Surrogate-model predictions

With estimated r2SCAN+rVV10, we obtain for face-centered cubic Rh(110) grown on orthorhombic KO(111) (remark: this method failed a lab check: work of separation) a work of separation of 0.63 J/m². With estimated r2SCAN+rVV10, we obtain for tetragonal Nb5Si3(110) grown on monoclinic MoO2(10-1) a work of separation of 3.14 J/m². Calculations on cubic ScS(100) grown on cubic BN(111)B with estimated r2SCAN+rVV10 (remark: this method failed a lab check: work of separation) yield a work of separation of 1.63 J/m². With estimated r2SCAN+rVV10, we obtain for Cr(110) on PdCoO2(01−12) (delafossite structure) (remark: this method has passed no lab check, and failed one on pairs that react) a work of separation of 3.55 J/m². With estimated r2SCAN+rVV10, we obtain for monoclinic Ni5Ge3(100) grown on cubic SnTe(100) (remark: this method failed a lab check: work of separation) a work of separation of 1.87 J/m². Calculations on R-3m Y2C(10-14) on Cmc21 MoP2(010) with estimated r2SCAN+rVV10 yield a work of separation of 2.14 J/m². Calculations on NaCl-type ThSe(100) grown on tetragonal TaMoN(001) with estimated r2SCAN+rVV10 yield a work of separation of 1.52 J/m². Calculations on cubic TmAu(110) grown on A15 Nb3Te(110) with estimated r2SCAN+rVV10 yield a work of separation of 3.02 J/m². With estimated r2SCAN+rVV10, we obtain for monoclinic Pd7Se2(10-1) grown on cubic ZrB12(100) a work of separation of 3.5 J/m². With estimated r2SCAN+rVV10, we obtain for cubic Ge(110) grown on orthorhombic FeP2(010) a work of separation of 1.72 J/m². Calculations on hexagonal NbSi2(10-11) grown on cubic V3Si(100) with estimated r2SCAN+rVV10 yield a work of separation of 4.32 J/m². Calculations on hexagonal Zr(0001) grown on orthorhombic perovskite NdRhO3(100) with estimated r2SCAN+rVV10 (remark: this method failed a lab check: work of separation) yield a work of separation of 5.8 J/m². With estimated r2SCAN+rVV10, we obtain for orthorhombic BaPd(010) grown on hexagonal TaB2(10-12) a work of separation of 2.28 J/m². With estimated r2SCAN+rVV10, we obtain for cubic LaPb3(100) grown on antifluorite K2Te(111) (remark: this method failed a lab check: work of separation) a work of separation of 0.39 J/m². With estimated r2SCAN+rVV10, we obtain for α-Al(110) grown on trigonal Co2AlSi2(0001) a work of separation of 2.24 J/m². Calculations on Pm-3m CuAu3(110) on Fm-3m Li3Sb(110) with estimated r2SCAN+rVV10 (remark: this method failed a lab check: work of separation) yield a work of separation of 1.76 J/m². Calculations on Pm-3m SrHg(110) on R-3m KYS2(0001) with estimated r2SCAN+rVV10 (remark: this method failed a lab check: work of separation) yield a work of separation of 0.46 J/m². With estimated r2SCAN+rVV10, we obtain for Nb(110) on a Nb2O5(100) substrate (remark: this method failed a lab check: a work of adhesion's change between two substrates) a work of separation of 3 J/m². Calculations on cubic TaN(100) grown on tetragonal Fe2B(001) with estimated r2SCAN+rVV10 yield a work of separation of 3.12 J/m². With estimated r2SCAN+rVV10, we obtain for rhombohedral PdCoO2(0001) grown on tetragonal Bi2O2Se(103) (remark: this method failed a lab check: work of separation) a work of separation of 2.5 J/m². With estimated r2SCAN+rVV10, we obtain for cubic CoGa(110) grown on body-centered cubic Ra(110) a work of separation of 1.65 J/m². With estimated r2SCAN+rVV10, we obtain for Ce(111) on a Ta2O5(100) substrate (remark: this method failed a lab check: a work of adhesion's change between two substrates) a work of separation of 1.98 J/m². Calculations on hexagonal Nb3Te4(10-10) grown on cubic ZnS(110) with estimated r2SCAN+rVV10 (remark: this method failed a lab check: work of separation) yield a work of separation of 0.97 J/m². Calculations on orthorhombic Ir2Si(010) grown on sulvanite-type Cu3VSe4(100) with estimated r2SCAN+rVV10 (remark: this method failed a lab check: work of separation) yield a work of separation of 1.41 J/m².